Estimated by a model fitted to DFT

SiC (P63mc), Ta migration by the interstitial mechanism, 4H, charge +3 by surrogate DFT-r2SCAN -> migration barrier 2.19 eV
bixbyite scandium oxide, migration of the Fe interstitial, net charge 0 by estimated DFT-r2SCAN -> migration barrier 1.08 eV